Estimates, from a fitted model

Columns: ML-estimated electrical resistivity [μΩ cm]; ML-estimated heat of formation [eV per atom]; ML-estimated volume per atom [Å³/atom]; ML-estimated coefficient of thermal expansion [10⁻⁶/K]; ML-estimated Debye temperature [K]
TbSiPt3: 82 -1.07 17.05 10 250
ScNi6.94Ga5.06: 40.7 -0.45 12.96 14 370
Cu2 F4 Zr5: 93 -1.88 15.55 11 350
Pd1 Si1 Zr1: 194 -1.04 16.25 9 440
C4 Hf1 Nb1 Ta1 Te1: 107 -0.62 13.27 8 410
In2 Rb1 Rh4: 85 -0.21 20.0 15 220
lutetium monohydride (Cccm, no. 66): 31.0 -0.62 14.84 13 280
Fe3P8W7: 91 -0.45 13.87 7.8 440
PrPt2Bi0.03Si1.97: 56 -1.08 17.66 11 260
Bi1 Co3: 67 0.15 14.10 14 250
Pt0.95Rh0.05: 14.5 0.04 15.03 9 240
Au1 Ge2: 43.0 0.01 19.24 15 240
Sb3 W2: 189 0.03 21.3 10 270
OsO3: 14.6 -0.96 12.65 2.5 380
EuPt0.8Rh0.2Si3: 82 -0.76 18.08 11 330
Ag1 Ba3 O1: 148 -1.24 34.8 20 150
Fe4 Pr1 Si12: 126 -0.36 13.79 10 650
Zr2SiC: 35.5 -0.94 15.71 7.9 530
Ce3Si11Pd23: 87 -0.80 15.48 13 280
Ba3 O5 Ru2 Te1: 155 -2.06 17.71 12 290
Tb3ZnS3Ge2: 86 -1.52 20.8 13 300
CePtIn3.8Zn0.2: 42.4 -0.62 23.1 16 210
Nd0.9Y0.1Al4Ge2Au: 63 -0.53 19.83 12 320
La11Pd4Al9: 120 -0.64 25.5 13 240
Al4 Nd1 O1 Si2 (R-3m, no. 166): 54 -0.87 18.47 11 420
Ti0.02Zr0.98B2: 8.9 -1.07 10.16 6.2 930
Fe1 Ni3 O1: 78 -0.48 10.87 12 340
Al2Ga (Fm-3m): 5.1 -0.03 17.09 22 330
Bi2 Eu3 (P-3m1, no. 164): 297 -1.13 36.9 17 160
Ir3 O2 Y1: 84 -1.22 13.77 7.1 290
HfTa2: 51 -0.05 19.73 5.7 190
Bi2GePt2: 79 -0.32 21.6 12 180